According to ML-r2SCAN with HSE06 band edges, the CoIn3–c-BN (001) interface (remark: this method failed a lab check) has a φ_Bn of 3.1 eV.